Crystal  Functional  Remark  Ideal work of separation [J/m^2]
Pb(111)/cubic CuI(111)A, fit 3  ML-r2SCAN+rVV10  this method failed a lab check  0.49
Cu$_3$Sn(001)/ZnO$_2$H$_2$(001)  ML-r2SCAN+rVV10  this method failed a lab check  0.90
NbRh$_3$(110)/Bi$_2$Sn$_2$O$_7$(110)  ML-r2SCAN+rVV10  this method failed a lab check  2.23
TiN(100)/Mg$_2$Ge(110)  ML-r2SCAN+rVV10  this method failed a lab check  0.88